compound, space group, theory, remark, result
cubic V3Cu, "Pm-3n, no. 223", ML-r2SCAN, -, energy of formation 0.04 eV/atom
triclinic Na15Ta3Ir2S12F14, "P1, no. 1", ML-r2SCAN+rVV10, -, mean electron mass 9.7 m_e
Ta6Fe4SiPt2Au3, Pm, ML-r2SCAN, -, predicted band gap 0.00 eV
"PbTiO3/KNbO3 heterojunction, (001) orientation, at the in-plane lattice constant of GdScO3", -, an ML model of a dielectric-dependent hybrid+SOC, this method failed a lab check, hole barrier from the first layer into the second 1.01 eV
ScP on a ZnSe(001) substrate, -, ML-r2SCAN, -, interface energy 0.01 J/m²
rhombohedral NaHoS2(10-14)/orthorhombic InPO4(010) interface, -, ML-r2SCAN+rVV10, this method failed a lab check, work of separation 0.79 J/m²
orthorhombic MgCdNiAgF9, "Imm2, no. 44", ML-GW (G₀W₀@r2SCAN), -, predicted band gap 2.25 eV
tetragonal RbEuIn2Rh2, "P4mm, no. 99", ML-r2SCAN, -, predicted band gap 0.00 eV
a-Sn0.44In0.41W0.15Ox, -, ML-r2SCAN+rVV10, a learned potential made the glass, Young's modulus 105 GPa
orthorhombic V5Ir6In, "Cmmm, no. 65", ML-r2SCAN, -, plasma frequency 3.53 eV
a-Si0.49Zn0.28Sn0.23Ox, -, ML-r2SCAN+rVV10, a learned potential made the glass, Young's modulus 80 GPa
cubic MgNiBaGa, "F-43m, no. 216", ML-r2SCAN, -, bulk modulus 41.3 GPa